Estimates from a network trained on simulations for real and hypothetical materials.

Formula	Space group	System	Theory	Remark	Result
C1 Cr6 N3	P1	-	ML-r2SCAN+rVV10	-	predicted band gap 0.00 eV
thallium hexachlorozirconate	Fm3̄m	-	ML-r2SCAN+rVV10	-	bulk modulus 23.6 GPa
Zn2GeAs2P2	P2	-	ML-r²SCAN	-	orientation-averaged linear expansion coefficient α(300 K) 7.8 ppm/°C
β-Al1.5In0.25Ga0.25O3/β-Al0.25In0.5Ga1.25O3 on β-Ga2O3(010)	-	-	an ML model of a dielectric-dependent hybrid+SOC	this method failed a lab check	band offset VBM(first layer) − VBM(second layer) -0.33 eV
a-Ta–Ca–La–O (21.5 at.% Ta, 8.6 at.% Ca, 3 at.% La and 66.9 at.% O)	-	-	ML-r2SCAN+rVV10	a learned potential made the glass	material density 6.81 g cm⁻³
bilayer WSe2	-	-	ML-r2SCAN+rVV10	this method failed a lab check	work of adhesion 0.350 J/m²
Au₅Sn/In₂AsP(001)	-	-	ML-r²SCAN	-	interface energy 0.27 J/m²
Co7 Ge1 Mg4	P4̄	-	ML-r2SCAN, quasi-harmonic to first order	-	αV/3 at 300 K (r2SCAN) 13.5 ppm/°C
(010)-oriented Cu1 Pb1 S3 Sc1 surface	Cmcm	-	ML-r²SCAN	-	ionisation energy 4.04 eV
Au(001)/TiO2-terminated cubic perovskite-type SrTiO₃(001) interface	-	-	ML-r2SCAN+rVV10	this method failed a lab check	interfacial work of separation 0.93 J/m²
ordered Cd₀.₅Zn₀.₅Se	C2	native Cd interstitial, in the growth that favours it most	ML-r2SCAN+rVV10 with HSE06 band edges	further charges may be stable	energy of defect formation with the Fermi level at the gap centre 1.32 eV
tetragonal Ba₂OTe(001)/rhombohedral Al₄C₃(0001) interface	-	-	ML-r2SCAN+rVV10 with HSE06 band edges	-	band offset VBM(film) − VBM(substrate) -0.36 eV
tetragonal Ca₄Bi₂O(001) on top of rhombohedral MnTiO₃(011̄2)	-	-	ML-r2SCAN+rVV10	this method failed a lab check	interfacial work of separation 1.01 J/m²
cubic Ge(110)/tetragonal SrAu₂O₄(110) interface	-	-	ML-r2SCAN+rVV10 with HSE06 band edges	-	band offset VBM(film) − VBM(substrate) 2.01 eV
Al7 Cr1 Pt12 Sn9 Sr6	P4̄m2	-	ML-r²SCAN	-	predicted band gap 0.00 eV
SiGe (93.75% Ge)/AlAsP (12.5% P) interface on GaAs₀.₃₁₂₅P₀.₆₈₇₅(001)	-	-	ML-HSE06+SOC	this method failed a lab check	band offset CBM(second layer) − CBM(first layer) -0.31 eV